ML estimates for real and hypothetical materials (not calculations)

Compound & Symmetry & Case & Method & Remark & Result \\
\hline
V$_5$ZnGa$_4$Ru$_{10}$(11-20) surface & No. 166 & - & ML-r2SCAN & - & work function φ 4.69 eV \\
P6/mmm LaCu2(10-11) on F-43m GaP(111)B & - & - & ML-r2SCAN+rVV10 with HSE06 band edges & this method failed a lab check & electron Schottky barrier 1.29 eV \\
Nb$_6$CP$_2$(2 0 1) surface & No. 12 & - & ML-RPBE & - & RPBE E$_{ad}$(COOH) -2.01 eV \\
Tl$_5$NbMn$_4$ & No. 123 & - & ML-r2SCAN & - & bulk modulus K 54 GPa \\
CdTe/Zn0.3125Mg0.6875Te on Zn0.3125Mg0.6875Te(110) & - & - & ML-HSE06+SOC & this method failed a lab check & conduction band step from CdTe to Zn$_{0.3125}$Mg$_{0.6875}$Te 0.68 eV \\
Zr$_2$In$_3$TeAs$_3$S$_3$ & No. 119 & - & ML-HSE06 & - & predicted bandgap 0.48 eV \\
Ti$_6$V$_3$Cr$_2$O$_{19}$ & No. 14 & - & ML-HSE06 & - & high-frequency dielectric constant 6.22 \\
AuSc4 & I4/m & - & ML-r2SCAN & - & intraband plasma frequency 2.09 eV \\
bct indium & - & single gallium impurity atom & ML-r2SCAN & - & dissolution energy from the elemental solute 0.41 eV \\
BaIn$_2$Sn$_4$ & No. 36 & - & ML-HSE06 & - & predicted bandgap 0.00 eV \\
gamma-nickel & - & single selenium impurity atom & ML-r2SCAN & - & dissolution energy from the elemental solute 0.60 eV \\
non-crystalline barium-tellurium-selenium (30 at.% Ba, 60 at.% Te and 10 at.% Se) & - & - & ML-r2SCAN & a learned potential made the glass & dielectric constant κ (static) 22.5 \\
Sc$_3$Ti$_2$N$_5$ & No. 139 & - & ML-r2SCAN & - & intrinsic resistivity at 300 K 26.8 μΩ cm \\
junction between SrTiO$_3$ and LaAl$_{0.5}$Y$_{0.5}$O$_3$ on GdScO$_3$(001) & - & - & an ML model of a dielectric-dependent hybrid+SOC & this method failed a lab check & conduction band step from SrTiO$_3$ to LaAl$_{0.5}$Y$_{0.5}$O$_3$ 3.00 eV \\
Ag (111) coating on Ta$_2$C (01−12) (anti-CdI2 structure) & - & - & ML-r2SCAN+rVV10 & this method failed a lab check & work of separation (WoS) 2.64 J m-2 \\
ScN & F-43m & interstitial N, in the growth that favours it most & ML-r2SCAN with HSE06 band edges & further charges may be stable & defect formation energy E^f for a mid-gap Fermi level 3.31 eV \\
In$_4$GeSb$_2$Te(1 0 2) surface & No. 121 & from the bulk band edges & ML-r2SCAN+rVV10 & - & IP 4.83 eV \\
TiVMoGa & No. 216 & neutral Ga vacancy defect, Ga-rich & ML-r2SCAN & - & ΔE$_f$ 3.25 eV \\
monolayer TiS3 on TiTe2 & - & - & ML-r2SCAN+rVV10 & - & ideal work of separation (unrelaxed) 0.29 J m-2 \\
barium gallate & No. 14 & - & ML-r2SCANh & - & predicted bandgap 4.68 eV \\
YTl$_3$Br$_6$ & No. 14 & - & ML-r2SCAN+rVV10 & - & hole effective mass m$_h$* 1.46 mₑ \\
CsCr$_3$S$_5$ & No. 12 & Cs hopping between interstitial positions, ion charge: 2, path: the easiest & ML-HSE06 on a learned potential's paths & - & activation energy for migration 0.61 eV \\
non-crystalline Sn$_{0.82}$Hf$_{0.09}$Zn$_{0.09}$O$_x$ & - & - & ML-r2SCAN+rVV10 & a learned potential made the glass & Young's modulus 129 GPa \\
Sc$_3$Si$_5$/c-BN (001) stack & - & - & ML-r2SCAN & - & interfacial energy 2.80 J m-2 \\